Predictions of a model fitted to DFT for possibly hypothetical materials (not calculations)

P21 HfZrO4(001) [ferroelectric hafnia (100)] with a Fm-3m Pd(111) overlayer was studied in ML-r2SCAN+rVV10 with HSE06 band edges (remark: this method failed a lab check), where its n-type SBH equals 2.1 eV. Fm-3m NiO(100) with a P4/mcc NbTe4(100) overlayer was studied in ML-r2SCAN+rVV10 with HSE06 band edges (remark: this method failed a lab check), where its n-type SBH equals 3.2 eV. P6/mmm MgB2(10-10) on P-3m1 SnS2(0001) was studied in ML-r2SCAN+rVV10 with HSE06 band edges (remark: this method failed a lab check), where its n-type SBH equals 0.6 eV. Within ML-r2SCAN+rVV10 with HSE06 band edges, Ama2 Sr2SnS4(100) with a P4/mmm CoPt(101) overlayer (remark: this method failed a lab check) is found to have an n-type SBH of 1.1 eV. Pnma Co2Si(100) on Fm-3m MgO(100) was studied in ML-r2SCAN+rVV10 with HSE06 band edges (remark: this method failed a lab check), where its n-type SBH equals 3.1 eV. Pmc21 AlGaN2(100) [wurtzite (11-20)] with a Pm-3m ZrRh3(100) overlayer, coincidence cell 4 was studied in ML-r2SCAN+rVV10 with HSE06 band edges (remark: this method failed a lab check), where its n-type SBH equals 2.1 eV. Pnma SrSnO3(001) with a Cmcm Zr3AlN(010) overlayer was studied in ML-r2SCAN+rVV10 with HSE06 band edges (remark: this method failed a lab check), where its n-type SBH equals -0.3 eV. I-42d AgAlTe2(101) with a P-6m2 NbN(10-10) overlayer was studied in ML-r2SCAN+rVV10 with HSE06 band edges (remark: this method failed a lab check), where its n-type SBH equals 1.7 eV.